Compound	Symmetry	Method	Reflectance (550 nm) [%]
CaHf4Si2	Cmmm	ML-r²SCAN	48
Ag₆Ga₆Ge₄PdZn	R3m	ML-r²SCAN	68
AgAlLa₂	Pmm2	ML-r²SCAN	61
IrLa₃Mg₂	P3̄m1	ML-r²SCAN	54